Within ML-HSE06 + SOC, the InAs/In0.8125Al0.1875P0.625Sb0.375 heterojunction grown on InP(001) (remark: this method failed a lab check) is found to have a barrier height for electrons going from InAs to In0.8125Al0.1875P0.625Sb0.375 of 0.72 eV.
Within ML-HSE06 + SOC, the InxGa1−xAs (x = 0.8125)/InxAl1−xP (x = 0.6875) heterojunction grown on InAs(001) (remark: this method failed a lab check) is found to have a barrier height for electrons going from In0.8125Ga0.1875As to In0.6875Al0.3125P of 0.81 eV.